Crystal	Theory	Remark	Electron Schottky barrier [eV]
orthorhombic AlGaN2(010) [wurtzite (10-10)] with a cubic YIr2(100) overlayer, fit 2	ML-r2SCAN+rVV10 with HSE06 band edges	this method failed a lab check	2.2